At the ML-r2SCAN meta-GGA level, the As–Sb antisite pair in ordered GaSb₀.₁₂₅As₀.₈₇₅ (F4̄3m, no. 216) (charge: 0) shows a close anti-site pair energy of -0.28 eV.

According to ML-r2SCAN meta-GGA, the Zr–Ge antisite pair in Zr₃V₅GeSe₈S₆ (P6₃22, no. 182) (charge: 0) has a close anti-site pair energy of 0.72 eV.

At the ML-r2SCAN meta-GGA level, the Ag–Hg antisite pair in Ag₂HgSnS₄ (I4̄2m, no. 121) (charge: 0) shows a close anti-site pair energy of 0.15 eV.

According to ML-r2SCAN meta-GGA, the Al–Si antisite pair in Fe₂Al₃Si (Fd3̄m, no. 227) (charge: 0) has a close anti-site pair energy of 0.85 eV.

At the ML-r2SCAN meta-GGA level, the V–Co antisite pair in V₄Co₂Ir₃ (C2/m, no. 12) (charge: 0) shows a close anti-site pair energy of 0.34 eV.

According to ML-r2SCAN meta-GGA, the Cu–Ge antisite pair in Sr₂CuGe₂O₇ (P4̄2₁m, no. 113) (charge: 0) has a close anti-site pair energy of 1.70 eV.

At the ML-r2SCAN meta-GGA level, the Si–Pd antisite pair in PdSi₃ (Pm3̄m, no. 221) (charge: 0) shows a close anti-site pair energy of 0.89 eV.

According to ML-r2SCAN meta-GGA, C and Ga on each other's sites in V4GaSiC2 (P-6m2) (charge: 0) has a close anti-site pair energy of 3.98 eV.

According to ML-r2SCAN meta-GGA, the Si–Zn antisite pair in BaZnSiO₄ (P6₃, no. 173) (charge: 0) has a close anti-site pair energy of 2.08 eV.

At the ML-r2SCAN+rVV10 level, the As–Se antisite pair in AsSe₂ (P2₁, no. 4) (charge: 0) shows a close anti-site pair energy of 0.93 eV.

According to ML-r2SCAN meta-GGA, the Ag–Pt antisite pair in Sc₄PtAg₃ (Ia3̄d, no. 230) (charge: 0) has a close anti-site pair energy of 0.02 eV.

At the ML-r2SCAN meta-GGA level, Ge and Si on each other's sites in GeSi3O8 (P3221) (charge: 0) shows a close anti-site pair energy of -0.11 eV.

According to ML-r2SCAN+rVV10, the Ta–Ir antisite pair in Ta₃Ir₅ (Cmmm, no. 65) (charge: 0) has a close anti-site pair energy of 1.17 eV.

According to ML-r2SCAN meta-GGA, Ga and O on each other's sites in Ga2O3 (Cc) (charge: 0) has a close anti-site pair energy of 8.83 eV.

At the ML-r2SCAN meta-GGA level, the Pr–Rh antisite pair in PrRhC₂ (Amm2, no. 38) (charge: 0) shows a close anti-site pair energy of 6.21 eV.

At the ML-r2SCAN+rVV10 level, the H–B antisite pair in C₂₄H₂₈B₂N₁₆O₂Sr (P1̄, no. 2) (charge: 0) shows a close anti-site pair energy of 2.17 eV.